Surrogate-model predictions

4H-silicon carbide, complex of silicon-site vanadium and silicon-site vanadium by ML-HSE → binding energy (positive if they attract) (vanadium_Si(0) + vanadium_Si(+1) → vanadium_Si–vanadium_Si(+1)) 0.33 eV
wurtzite aluminum nitride, beryllium–nitrogen complex (Be_Al–N_i) by ML-HSE → binding energy (positive if they attract) (Be_Al(-1) + N_i(-1) → Be_Al–N_i(-2)) 0.04 eV
β-silicon nitride (space group P63/m, #176), lanthanum–nitrogen complex (LaSi–NSi) by ML-estimated HSE → binding energy (positive if they attract) (La_Si(-1) + N_Si(-4) → La_Si–N_Si(-5)) -0.07 eV
bixbyite indium oxide (space group Ia-3, #206), gallium–lithium complex (GaIn–LiIn) by ML-predicted HSE → binding energy (positive if they attract) (between neutral defects) 0.33 eV
α-gallium nitride, manganese–zinc complex (MnGa–ZnGa) by estimated HSE → binding energy (positive if they attract) (Fermi level at mid-gap) 0.2 eV
MgO (space group Fm-3m), F on O's site next to interstitial Cu by ML-predicted HSE → binding energy (positive if they attract) (F_O(+1) + Cu_i(-1) → F_O–Cu_i(0)) 1.29 eV
beta-Ga2O3 (space group C2/m), In on Ga's site next to interstitial vanadium (V, which isn't a vacancy) by surrogate HSE → binding energy (positive if they attract) (In_Ga(0) + vanadium_i(+2) → In_Ga–vanadium_i(+2)) 0 eV
alpha-quartz silica (space group P3221, #154), hydrogen–potassium complex (H_i–K_i) by ML-HSE → binding energy (positive if they attract) (H_i(-1) + K_i(+1) → H_i–K_i(0)) 1.84 eV
wurtzite zinc oxide (space group P63mc, #186), selenium–silicon complex (SeO–SiZn) by surrogate HSE → binding energy (positive if they attract) (Se_O(0) + Si_Zn(+2) → Se_O–Si_Zn(+2)) -0.31 eV
cubic indium phosphide (space group F-43m, #216), titanium–manganese complex (Ti_In–Mn_i) by surrogate HSE → binding energy (positive if they attract) (Ti_In(+1) + Mn_i(+2) → Ti_In–Mn_i(+3)) -0.53 eV
alpha-SnO (space group P4/nmm), Al on Sn's site next to As on O's site by ML-HSE → binding energy (positive if they attract) (Fermi level at the valence band's top) 0.78 eV
carbon (space group Fd-3m, #227), cobalt–hydrogen complex (Co_i–H_i) by surrogate HSE → binding energy (positive if they attract) (Fermi level at the conduction band's bottom) 1.15 eV
diamond cubic Si (space group Fd-3m), interstitial Cr next to interstitial Ni by ML-HSE → binding energy (positive if they attract) (Fermi level at the conduction band's bottom) 0.3 eV
α-alumina, germanium–silicon complex (GeAl–SiO) by estimated HSE → binding energy (positive if they attract) (Ge_Al(+1) + Si_O(-1) → Ge_Al–Si_O(0)) 2.08 eV
monoclinic HfO2 (space group P21/c), Mo on Hf's site next to interstitial Ni by surrogate HSE → binding energy (positive if they attract) (Mo_Hf(-1) + Ni_i(0) → Mo_Hf–Ni_i(-1)) 0.62 eV
zinc-blende GaAs (space group F-43m), Fe on Ga's site next to Zn on Ga's site by ML-predicted HSE → binding energy (positive if they attract) (Fermi level at mid-gap) -0.17 eV